Estimates, from a fitted model

For each compound: ML-estimated melting point [K]; ML-estimated bulk modulus [gigapascals]; ML-estimated Debye characteristic temperature [K]; ML-estimated mean atomic volume [Å^3]
MgClBr is 930 22.5 228 24.6
Fm3̄m CeK₃F₆ is 1200 35.1 284 19.79
LaK₃Cl₆ is 940 17.4 195 32.2
Sn3Sb2H2Ir4S16 is 1000 41.7 236 20.7
InCa₃ is 1100 27.9 235 34.7
PbFe₂Tb₂O₈ is 1700 162 413 12.39
CsO₄Tc is 820 16.9 170 20.6
TlCl₃ is 440 12.9 123 28.7
Co₂V is 1500 214 463 11.61
OsCuGa₂Se₆ is 1100 50.0 224 22.3
PBr3S is 350 9.1 129 30.6
Ce₅Si₃ is 1600 51 222 26.7
Er₂Sc₅ is 1600 51 262 26.6
ZrB0.0297C0.9603 is 3600 223 714 13.12
P₂Sn is 930 52 308 20.5
NdK₄GeCl₉ is 760 19.2 201 28.9
P₂Tm is 1700 90 353 19.12
Pt₂KSe₆ is 1000 31.2 176 24.5
Al₂Ir is 1900 178 413 14.83
Sc8Pt5 is 1800 124 238 19.40
MnNaRb₂Cl₅ is 830 22.2 220 27.4
Tl₅Pr₃ is 1400 54 156 27.8
MgMoO3 is 1700 169 580 10.57
R3̄ HfLi₈O₆ is 1600 90 644 9.09
K2Y3I11 is 880 11.2 112 43.4
TiLi₂Se₃ is 1100 40.3 259 19.17
YEu₂AsS₅ is 1400 51 265 23.7
Gd₃Rb₆HCl₁₆ is 880 18.9 176 30.3
I4₁/a ClHO₄ is 240 12.4 243 12.58
ScCs₃F₆ is 1100 27.4 204 22.1
Tl2CoCl4 is 660 19.6 142 27.9
AgZr₂SbSe₆ is 1300 42.9 197 24.9